Task: estimate the ML-DFT (r2SCAN) result for Mg₂Rh (I4/mmm).
Answer: bulk modulus 73 GPa

Task: estimate the ML-DFT (r2SCAN) result for CoNi₉Al₂ (P4/m).
Answer: bulk modulus 208 GPa